{"formula": "CoNi2Sn3", "sg": "P-3m1", "xc": "ML-r2SCAN", "E_f [eV per atom]": -0.07}
{"formula": "diamond(001)/IrSn interface", "xc": "ML-r²SCAN with HSE06 band edges", "remark": "this method failed a lab check", "n-type Schottky barrier [eV]": 4.64}
{"formula": "(1 1 0)-oriented cubic Ti3NbN surface", "sg": "Pm-3m", "xc": "ML-r2SCAN", "γ_surf [J/m2]": 2.51}
{"formula": "Sn0.63Si0.13Zn0.12In0.12O1.82 glass", "xc": "ML-r²SCAN+rVV10", "remark": "a learned potential made the glass", "material density [g/cc]": 6.01}
{"formula": "Sr4SnS5", "sg": "I4", "case": "at 300 K", "xc": "ML-r²SCAN+rVV10", "isotopically pure lattice thermal conductivity [W/(m K)]": 2.83}
{"formula": "Sb(01-12)–single-layer SnO interface", "xc": "ML-r²SCAN+rVV10 with HSE06 band edges", "remark": "this method failed a lab check", "n-type Schottky barrier [eV]": 1.90}
{"formula": "monoclinic HfTa2O7", "sg": "C2/c", "case": "Nb dopant on a Hf site", "xc": "ML-HSE06", "remark": "further charges may be stable", "charge-state transition level (0/+) referenced to the VBM [eV]": 3.74}
{"formula": "cubic Ti3Mn3Ga2Se12", "sg": "Pm-3m", "xc": "ML-r²SCAN+rVV10", "estimated energy gap [eV]": 0.00}
{"formula": "orthorhombic MgZn3S4", "sg": "Pmn21", "xc": "ML-r2SCAN", "effective mass of electrons [m₀]": 0.222}
{"formula": "AlN(000-1)/TiSi interface", "xc": "ML-r2SCAN", "interfacial energy [J/m2]": 2.26}
{"formula": "Sr2YAlS5", "sg": "Cmc21", "case": "(100) surface, from the bulk band edges", "xc": "ML-r²SCAN+rVV10", "E_vac − E_VBM [eV]": 5.39}
{"formula": "C20H18", "sg": "P63/mmc", "xc": "ML-r²SCAN+rVV10", "hole effective mass m_h* [m₀]": 3.4}
{"formula": "F-43m AlSb(110) on R-3m YOF(0001), fit 2", "xc": "ML-r²SCAN+rVV10", "remark": "this method failed a lab check", "ideal work of separation (W_sep) [J/m2]": 0.43}
{"formula": "monoclinic Na2CeCu2S4", "sg": "C2/m", "xc": "ML-r2SCAN", "hole effective mass m_h* [m₀]": 1.56}
{"formula": "triclinic EuHoAl8CuO16", "sg": "P-1", "case": "calculated at 300 K", "xc": "ML-r2SCAN", "isotopically pure lattice thermal conductivity [W/(m K)]": 5.3}
{"formula": "Se0.8Ti0.09S0.08Ge0.03 glass", "xc": "ML-r²SCAN+rVV10", "remark": "a learned potential made the glass", "formation energy relative to the pure elements [eV per atom]": -0.13}